Surrogate-model predictions

According to ML-estimated r2SCAN+rVV10, Cmcm ZrSi2(021) on Pm-3m TmMg(100) has a work of separation of 3.02 J/m².